1. CuSr [C2/m]: ML-r2SCAN+rVV10 (remark: without LO-TO splitting) highest Γ-point phonon frequency 172 cm-1
2. ScIn(CN)6·4H2O [Cmcm]: ML-r2SCAN+rVV10 (remark: without LO-TO splitting) highest Γ-point phonon frequency 3718 cm-1